Estimated by a model fitted to DFT

{"compound": "ZrCoBi (100) with a tungsten carbide (10-10) overlayer", "method": "surrogate r2SCAN+rVV10", "remark": "this method failed a lab check: work of separation", "separation work [J/m²]": 3.53}